## SrPa2S6 (P-31m)
ML-r2SCAN+rVV10 results
heat of formation: -1.91 eV/atom